Hg2GeS4 (space group Pnma, orthorhombic), (010) surface plane, from the bulk band edges; ML-DFT-HSE06; ionization potential: 6.73 eV
tetragonal Ni2B(110) contact on tetragonal TmOI(001); ML-r2SCAN+rVV10 with HSE06 band edges (remark: this method failed a lab check; 4f levels left out); n-type Schottky barrier: 1.08 eV
TiBe2 (space group P6/mmm, hexagonal), (11-22) surface plane; ML-r2SCAN+rVV10; E_vac − E_F: 4.15 eV
Sr2GeO4 (space group P21/c), Ge vacancy; ML-r2SCAN with HSE06 band edges (remark: further charges may be stable); trap level E_t − E_v (+1/0): 2.14 eV
Cs2KY3Mo6O24 (space group P63mc, hexagonal); ML-DFT-r2SCAN; shear modulus of elasticity: 18.9 GPa
a-Sb0.24Te0.14S0.62; ML-DFT-HSE06 (remark: a learned potential made the glass); estimated bandgap energy with band tails omitted: 1.63 eV
KRbHgF4 (space group I-4, tetragonal), (110) surface plane; ML-DFT-r2SCAN; surface energy γ: 0.25 J/m^2
amorphous Si58Zr28Hf14 oxynitride with 50% N; ML-r2SCAN+rVV10 (remark: a learned potential made the glass); Young's modulus of elasticity: 146 GPa
AgNbO3/K0.5Ag0.5Nb0.75Sb0.25O3 on Sr0.5Ca0.5TiO3(001); an ML model of a dielectric-dependent hybrid+SOC (remark: this method failed a lab check); valence band step from K0.5Ag0.5Nb0.75Sb0.25O3 to AgNbO3: 0.66 eV
Zr6FeAs2 (space group P2/m, monoclinic); ML-DFT-r2SCAN; formation energy: -0.67 eV atom⁻¹
KTl3Se2 (space group C2/m, monoclinic), (001) surface plane; an ML model of the study of adsorption in HSE06 (starting from r2SCAN+rVV10's structures); adsorption energy E_ads of S at the HSE06 level: 0.31 eV
CaLa3Ru (space group Pmmm), (001) surface; ML-RPBE; surface energy γ: 0.44 J/m^2